Surrogate-model predictions

At the estimated HSE06 level, Bi at a site normally held by Si immediately neighbouring O substituting for C in 4H-SiC in P63mc shows a fixed-charge binding energy for Bi_Si(+1) + O_C(0) → Bi_Si–O_C(+1) of 2.36 eV.
According to ML-predicted HSE06, the C_N-P_Ga pair in hexagonal GaN has a binding energy of the neutral pair of 3.78 eV.
At the ML-HSE06 level, Sc in place of one B atom beside N in place of one B atom in h-BN in P63/mmc shows an energy released by the reaction N_B(0) + Sc_B(-1) → N_B–Sc_B(-1) of 1.76 eV.
According to estimated HSE06, a vacancy of O next to interstitial Ni in HfO2 in Pca21 has a complex binding energy for total charge -2 of 1.44 eV.
According to ML-HSE06, the nearest-neighbour pair of a single Ca atom replacing In and substitutional Cd on the In site in zinc-blende InP has a binding energy (positive if they attract) (Ca_In(-1) + Cd_In(-1) → Ca_In–Cd_In(-2)) of -0.31 eV.
At the estimated HSE06 level, a complex of a B_Ge substitution and a N interstitial in α-quartz GeO2 shows a reaction energy gain for B_Ge(-1) + N_i(-1) → B_Ge–N_i(-2) of -0.4 eV.
At the surrogate HSE06 level, the F_i-Si_i complex in α-quartz SiO2 shows a binding energy of the -2 complex of -0.32 eV.
At the estimated HSE06 level, a nearest-neighbor pair of a V_Si vacancy and Mg substituting for Si in Si-I shows a fixed-charge binding energy (q = 0) of 2.76 eV.
According to surrogate HSE06, Ca on Zr's site next to interstitial Co in monoclinic ZrO2 in P21/c has a binding energy when E_F lies at mid-gap of 1.26 eV.
According to ML-HSE06, Cd on the Al site next to interstitial K in α-Al2O3 has a binding energy (attraction positive) for Cd_Al(0) + K_i(+1) → Cd_Al–K_i(+1) of 0.32 eV.
According to ML-predicted HSE06, Cd on the Hf sublattice next to Fe substituting for Zr in HfZrO4 in Pc (an ordered alloy) has a binding energy at E_F = the conduction band's bottom of -0.73 eV.
At the ML-estimated HSE06 level, F on O's site next to interstitial Ni in c-In2O3 shows a pair binding energy for a Fermi level at the host's own trapped hole's level of -0.8 eV.
According to ML-estimated HSE06, Mg substituting for C directly beside In substituting for C in C in Fd-3m has a complex binding energy for total charge +2 of 6.11 eV.
At the ML-estimated HSE06 level, a complex of the S-on-O substitution and the Hf_Zn substitutional defect at nearest-neighbour separation in wurtzite ZnO shows a E_B (neutral) of -0.25 eV.
At the ML-HSE06 level, the Be_Si-Nb_Si complex in β-Si3N4 in P63/m shows a binding energy (Fermi level at mid-gap) of 1.7 eV.
At the ML-estimated HSE06 level, substitutional molybdenum on the tin sublattice beside carbon in place of one tin atom in tetragonal rutile SnO2 shows a binding energy (positive if they attract) (C_Sn(0) + Mo_Sn(+1) → C_Sn–Mo_Sn(+1)) of 0.62 eV.